Machine-learning estimates, not calculations

At the ML-predicted HSE06 level, interstitial Pt atoms, q = +1 in Al2O3 (corundum) shows a migration enthalpy of 1.81 eV. According to ML-predicted HSE06, interstitial O in the +2 charge state in CaF2 (fluorite-type) has a migration barrier of 1.12 eV.